Machine-learning estimates, not calculations

* bixbyite In$_2$O$_3$, indium-site hafnium neighboring copper in an interstitial position (Hf$_{\mathrm{In}}$–Cu$_{\mathrm{i}}$): estimated HSE06 binding energy (positive if they attract) (Fermi level at the conduction band's bottom) -0.25 eV
* wurtzite AlN [P6$_3$mc], aluminum-site titanium neighboring carbon in an interstitial position (Ti$_{\mathrm{Al}}$–C$_{\mathrm{i}}$): ML-predicted HSE06 binding energy (positive if they attract) (Ti_Al(0) + C_i(-2) → Ti_Al–C_i(-2)) 1.29 eV
* monoclinic ZrO2 [P21/c], C on O's site next to a vacancy of Zr: estimated HSE06 binding energy (positive if they attract) (C_O(+2) + v_Zr(-4) → C_O–v_Zr(-2)) 3.85 eV
* monoclinic Ga$_2$O$_3$, gallium-site tin neighboring nitrogen in an interstitial position (Sn$_{\mathrm{Ga}}$–N$_{\mathrm{i}}$): surrogate HSE06 binding energy (positive if they attract) (Sn_Ga(+1) + N_i(+1) → Sn_Ga–N_i(+2)) -0.51 eV
* cubic diamond (C), titanium substitutional neighboring fluorine in an interstitial position (Ti$_{\mathrm{C}}$–F$_{\mathrm{i}}$): ML-HSE06 binding energy (positive if they attract) (Fermi level at mid-gap) 0.89 eV
* HfSiO4 [I41/amd], F on O's site next to Si on Hf's site: ML-HSE06 binding energy (positive if they attract) (between neutral defects) 2.23 eV
* 2H-WSe$_2$, selenium-site carbon neighboring sodium in an interstitial position (C$_{\mathrm{Se}}$–Na$_{\mathrm{i}}$): surrogate HSE06 binding energy (positive if they attract) (between neutral defects) 1.62 eV
* ferroelectric orthorhombic HfO$_2$, hafnium-site beryllium neighboring hafnium-site strontium (BeHf–SrHf): ML-estimated HSE06 binding energy (positive if they attract) (Be_Hf(0) + Sr_Hf(0) → Be_Hf–Sr_Hf(0)) 2.13 eV
* diamond-cubic Ge, hydrogen in an interstitial position neighboring lithium in an interstitial position (H$_{\mathrm{i}}$–Li$_{\mathrm{i}}$): ML-HSE06 binding energy (positive if they attract) (Fermi level at mid-gap) 0.77 eV
* wurtzite GaN [P63mc], Hf on Ga's site next to S on N's site: ML-HSE06 binding energy (positive if they attract) (Fermi level at mid-gap) -0.75 eV
* beta-Si3N4 [P63/m], Ca on Si's site next to a vacancy of N: ML-predicted HSE06 binding energy (positive if they attract) (Fermi level at mid-gap) 3.69 eV
* CaF2 [Fm-3m], Cl on F's site next to interstitial Cl: ML-predicted HSE06 binding energy (positive if they attract) (Cl_F(0) + Cl_i(0) → Cl_F–Cl_i(0)) 0.61 eV
* zinc blende GaP, phosphorus-site nitrogen neighboring sodium in an interstitial position (N$_{\mathrm{P}}$–Na$_{\mathrm{i}}$): ML-predicted HSE06 binding energy (positive if they attract) (between neutral defects) -0.01 eV
* 2H-MoS$_2$ [P6$_3$/mmc], sulfur-site chlorine neighboring sulfur-site oxygen (ClS–OS): estimated HSE06 binding energy (positive if they attract) (Fermi level at mid-gap) 0.16 eV
* α-Al2O3 [R-3c], C on O's site next to Te on O's site: ML-estimated HSE06 binding energy (positive if they attract) (C_O(+4) + Te_O(+2) → C_O–Te_O(+6)) 0.68 eV
* wurtzite ZnO [P63mc], vacancy of Zn next to interstitial Ni: ML-predicted HSE06 binding energy (positive if they attract) (between neutral defects) 5.11 eV
* CuAu-I ordered In$_{0.5}$Ga$_{0.5}$As [P$\bar{4}$m2], gallium-site lutetium neighboring sodium in an interstitial position (Lu$_{\mathrm{Ga}}$–Na$_{\mathrm{i}}$), ordered alloy: surrogate HSE06 binding energy (positive if they attract) (Lu_Ga(0) + Na_i(+1) → Lu_Ga–Na_i(+1)) 0.09 eV
* rutile GeO$_2$ [P4$_2$/mnm], oxygen-site nitrogen neighboring germanium-site strontium (NO–SrGe): ML-estimated HSE06 binding energy (positive if they attract) (N_O(0) + Sr_Ge(0) → N_O–Sr_Ge(0)) 0.91 eV
* MgO [Fm$\bar{3}$m], magnesium-site gallium neighboring oxygen-site sulfur (GaMg–SO): surrogate HSE06 binding energy (positive if they attract) (between neutral defects) 0.62 eV
* alpha-quartz SiO$_2$, oxygen-site nitrogen neighboring silicon-site zinc (NO–ZnSi): ML-predicted HSE06 binding energy (positive if they attract) (N_O(0) + Zn_Si(0) → N_O–Zn_Si(0)) 2.73 eV
* rutile SnO2 [P42/mnm], C on Sn's site next to a vacancy of O: estimated HSE06 binding energy (positive if they attract) (between neutral defects) 1.18 eV
* 4H-SiC, silicon-site selenium neighboring carbon-site vanadium: estimated HSE06 binding energy (positive if they attract) (between neutral defects) 1.69 eV
* InGaZnO$_4$ [P2/m], indium-site niobium neighboring oxygen-site phosphorus (NbIn–PO), ordered alloy: ML-predicted HSE06 binding energy (positive if they attract) (Fermi level at mid-gap) 0.02 eV
* c-Si, phosphorus substitutional neighboring beryllium in an interstitial position (P$_{\mathrm{Si}}$–Be$_{\mathrm{i}}$): ML-HSE06 binding energy (positive if they attract) (Fermi level at mid-gap) 0.28 eV
* rutile TiO$_2$, titanium-site iron neighboring titanium-site niobium (FeTi–NbTi): ML-estimated HSE06 binding energy (positive if they attract) (between neutral defects) 2.31 eV
* ordered Hf$_{0.5}$Zr$_{0.5}$O$_2$ [Pc], zirconium-site yttrium neighboring a zirconium antisite on the oxygen site (YZr–ZrO), ordered alloy: ML-predicted HSE06 binding energy (positive if they attract) (Fermi level at the conduction band's bottom) -0.13 eV
* zinc blende Si$_{0.5}$Ge$_{0.5}$ [F$\bar{4}$3m], silicon-site magnesium neighboring copper in an interstitial position (Mg$_{\mathrm{Si}}$–Cu$_{\mathrm{i}}$), ordered alloy: ML-predicted HSE06 binding energy (positive if they attract) (Mg_Si(-1) + Cu_i(+1) → Mg_Si–Cu_i(0)) 0.79 eV
* zinc blende InP [F$\bar{4}$3m], phosphorus-site fluorine neighboring lithium in an interstitial position (F$_{\mathrm{P}}$–Li$_{\mathrm{i}}$): surrogate HSE06 binding energy (positive if they attract) (F_P(+2) + Li_i(+1) → F_P–Li_i(+3)) -0.48 eV
* cubic Sc$_2$O$_3$, oxygen-site fluorine neighboring scandium-site manganese (FO–MnSc): estimated HSE06 binding energy (positive if they attract) (F_O(+1) + Mn_Sc(0) → F_O–Mn_Sc(+1)) 0.19 eV
* Si2N2O [Cmc21], B on Si's site next to Re on Si's site: ML-predicted HSE06 binding energy (positive if they attract) (Fermi level at the valence band's top) 0.63 eV
* zinc blende GaSb [F$\bar{4}$3m], gallium-site silicon neighboring gallium-site tin (SiGa–SnGa): ML-predicted HSE06 binding energy (positive if they attract) (Si_Ga(+1) + Sn_Ga(+1) → Si_Ga–Sn_Ga(+2)) -0.21 eV
* zinc blende CdTe, tellurium-site silicon neighboring copper in an interstitial position (Si$_{\mathrm{Te}}$–Cu$_{\mathrm{i}}$): ML-estimated HSE06 binding energy (positive if they attract) (between neutral defects) 1.09 eV